Machine-learning estimates for materials that may not exist (not first-principles results).

ML-r2SCAN run on Hf3Sc9B4Pd4 [Pm-3m] finished: bulk modulus K = 112 GPa
ML-r2SCAN with HSE06 band edges run on MgSiAs2 [I-42d], antisite magnesium on the silicon sublattice, in the growth regime where the defect forms most readily (remark: further charges may be stable) finished: ΔHf (EF = E_VBM + Eg/2) = 1.42 eV
ML-r2SCAN+rVV10 run on gallium phosphate (01−12)–chromium(110) interface (remark: this method failed a lab check) finished: W_sep = 2.05 J/m2
an ML model of a dielectric-dependent hybrid+SOC run on SrZr0.25Ti0.75O3/calcium hafnate heterojunction on GdScO3(001) (remark: this method failed a lab check) finished: valence-band edge of SrZr0.25Ti0.75O3 above that of CaHfO3 = 0.46 eV
ML-r2SCAN run on Sc4Al4Ag2Pd [Cmce] finished: ΔHf = -0.52 eV atom⁻¹
ML-r2SCAN+rVV10 run on monolayer InSe on TaC(100) finished: energy per unit area to separate the interface into unrelaxed slabs = 0.57 J/m2
ML-r2SCAN+rVV10 run on NaHoSe2 [R-3m] finished: hole effective mass = 0.76 m_0
ML-r2SCAN+rVV10, quasi-harmonic to first order run on TiTeSe2O8 [P212121] finished: direction-averaged linear expansion coefficient αL(300 K) computed with the r2SCAN functional = 13.6 ppm/K
ML-HSE06 run on Tl2HgSnSe4 [I-42m], vacant mercury site (remark: further charges may be stable) finished: (1+/0) level relative to the valence band maximum = 0.04 eV
ML-r2SCAN+rVV10 run on C9H15CoNO7P2 [Cc] finished: electron effective mass m* = 26.2 m_0
ML-HSE06 run on As2S3 [P-1], vacant sulfur site (remark: further charges may be stable) finished: (1+/0) level relative to the valence band maximum = 0.22 eV
ML-r2SCAN run on CdV4O10 [Pmm2], (010) slab finished: surface energy = 0.48 J/m2
ML-r2SCAN run on Tl3La on amorphous HfO2 with 4.5 O/nm² between them (remark: a learned potential made the glass) finished: work per unit area to separate the interface without relaxation = 3.23 J/m2
ML-HSE06 run on CuBSe2 [I-42d], N on Se's site (remark: further charges may be stable) finished: (0/1-) level relative to the valence band maximum = 0.04 eV
ML-r2SCAN run on Mg2Zn2Ga [C2/c], (112) slab finished: vacuum work function = 3.99 eV
ML-r2SCAN+rVV10 with HSE06 band edges run on aluminum(100)/indium antimonide (100) (remark: this method failed a lab check) finished: n-SBH = -0.01 eV